Calculated results with some random noise added

{"compound": "polar orthorhombic HfO2", "system": "vacancy-assisted C on O sites (with V_O) in charge state 0", "method": "approximate r2SCAN", "hopping barrier for long-range diffusion (along [0 0 1]) [eV]": 0.98}
{"compound": "Al2O3", "space_group": "R-3c", "system": "Hf in interstitial configuration carrying total charge +4, corundum", "method": "approximate r2SCAN", "remark": "1 of the search's elastic bands or relaxations gave no result, which could hide a lower path", "diffusion barrier (in all three dimensions) [eV]": 5.26}